Estimated by a model fitted to DFT

surrogate r2SCAN+rVV10 predicts that Cmce Ga(111) on R-3m KTbS2(10-14) (remark: this method failed a lab check: work of separation) has a work of separation of 0.82 J/m². surrogate r2SCAN+rVV10 predicts that cubic PdSb2 (110) deposited on rhombohedral RbTbSe2 (10-14) (remark: this method failed a lab check: work of separation) has a work of separation of 0.62 J/m². surrogate r2SCAN+rVV10 gives orthorhombic Ni2Si (100) deposited on hexagonal Tl (10-10) a work of separation of 1.95 J/m². surrogate r2SCAN+rVV10 gives F-43m GaN(110) on F-43m HfPdSn(110) a work of separation of 2.7 J/m².